1. Zr6PtZn (I4/mmm): ML-r2SCAN bulk modulus K 112 GPa
2. GaBaNi2P (P4/nmm): ML-r2SCAN bulk modulus K 71 GPa